Values estimated by a neural network for real and hypothetical materials (not simulated directly)

Within ML-r2SCAN+rVV10 with HSE06 band edges, Te vacancy in Mg3TeSO (P63/mmc) (remark: further charges may be stable) is found to have a (0/-) CTL above the VBM of 1.84 eV.
the β-Ga₂O₃/β-(Al₀.₆₂₅Ga₀.₃₇₅)₂O₃ heterojunction, pseudomorphic on β-AlGaO₃(2̄01) was studied in an ML model of a dielectric-dependent hybrid + SOC (remark: this method failed a lab check), where its conduction band offset of β-Al₁.₂₅Ga₀.₇₅O₃ with respect to β-Ga₂O₃ equals 1.09 eV.
amorphous Fe₆₄Sc₂₀B₁₆ was studied in ML-r²SCAN (remark: a learned potential made the glass; the modulus is about 15% above a fully relaxed glass's), where its Young modulus equals 119 GPa.
Within ML-GGA-PBEsol, Zr₃Ru₂Pd (No. 123) is found to have an electrical resistivity at 300 K of 21.2 μΩ cm.
Within ML-r²SCAN, a (010)-oriented surface of BaF₂ (barium fluoride) (No. 62) is found to have a γ_surf of 0.48 J/m².
Within ML-r²SCAN, a (001)-oriented surface of C₁₄H₁₈Cl₃NO₂S (No. 4) is found to have a γ_surf of 0.04 J/m².
bilayer MnThTe4 was studied in ML-r2SCAN+rVV10 (remark: this method failed a lab check), where its separation energy per unit area equals 0.347 J/m².
MgMnO2 (P4mm) was studied in ML-r2SCAN+U, where its electron effective mass equals 0.35 m_e.
La₃MnWO₆S₃ (No. 176) was studied in ML-r²SCAN, where its hole effective mass mp* equals 4.7 m_e.
A (110)-oriented surface of Ti₂AgBe₂ (No. 127) was studied in ML-r²SCAN, where its γ_surf equals 2.43 J/m².
Within ML-r²SCAN, SrAl2Ga2Au (Cmcm) is found to have a predicted band-gap energy of 0.00 eV.
Within ML-r2SCAN+rVV10, a (010)-oriented surface of Ba₄P₂S (No. 62) is found to have a valence band maximum below the vacuum level of 2.88 eV.
TbErGe (No. 139) was studied in ML-r²SCAN, where its shear modulus μ equals 47.0 GPa.
Cmc21 Ag5SbS4(010) on P41212 MgAs4(100) was studied in ML-r2SCAN+rVV10 with HSE06 band edges, where its valence band offset of Ag₅SbS₄ with respect to MgAs₄ equals -0.45 eV.
A (130)-oriented surface of ScVCo₂Sb₂ (No. 31) was studied in ML-r²SCAN, where its valence band maximum below the vacuum level equals 4.06 eV.
The (100) surface of CuMgPdF6 (P42nm) (from the bulk band edges) was studied in ML-HSE, where its valence band maximum below the vacuum level equals 8.80 eV.
Within ML-r2SCAN+rVV10, a neutral Ti vacancy in Sr2AlTiS5 (Cmc21) (Ti-rich) is found to have a ΔEf of 3.58 eV.
Within ML-r²SCAN, amorphous Fe₈₆Co₆B₈ (remark: a learned potential made the glass; the modulus is about 15% above a fully relaxed glass's) is found to have a Young modulus of 153 GPa.
amorphous Ni63Mg20Al10Hf7 oxynitride with 38% N was studied in ML-r2SCAN+rVV10 (remark: a learned potential made the glass), where its volumetric mass density equals 5.36 g/cm³.
SrB₂Ge₂O₈ (No. 147) was studied in ML-r²SCAN, where its shear modulus μ equals 49.0 GPa.
a Pt(111) contact on CaF₂(110) was studied in ML-r2SCAN+rVV10 with HSE06 band edges (remark: this method failed a lab check), where its ΦBn equals 4.95 eV.
Gd2AuBi4 (P-4m2) was studied in ML-r2SCAN+rVV10, where its formation energy per atom equals -0.64 eV/atom.
Within ML-r2SCAN+D3, amorphous Si₁₁As₂₄Te₅₁Se₁₄ (remark: a learned potential made the glass) is found to have a predicted energy gap excluding band tails of 1.20 eV.
Within ML-r2SCAN+rVV10, RbPI6 (Pc) is found to have a predicted band-gap energy of 0.86 eV.